Estimated by a model fitted to DFT

quartz (SiO2) (No. 154), Al_{Si}–Nb_{Si} center by ML-estimated HSE06 => E_b for (Al_{Si}–Nb_{Si})^{×} from Al_{Si}′ + Nb_{Si}^{•} (energy released on pairing) 1.14 eV
4H-SiC (No. 186), O_{C}–Sb_{Si} center by ML-estimated HSE06 (remark: shallow levels aren't counted) => charge-state transition level (2+/+) referenced to the VBM 0.92 eV